NbRh5Ga4 (P4/mmm) was studied in ML-DFT-r2SCAN, where its elastic stiffness C13 equals 172 GPa. Within ML-DFT-r2SCAN, La4RhPtAg2 (P2/m) is found to have a D_calc of 7.89 g/cm3. Br₃Au₄ (Immm, orthorhombic) was studied in ML-DFT-r2SCAN, where its interband contribution to ε2 at 5 eV equals 5.36. NdIrS₂ (neodymium iridium sulfide) (P1, triclinic) was studied in ML-r2SCAN+rVV10 shifted to the HSE06 gap, where its optical anisotropy Δn (589 nm) equals 0.94.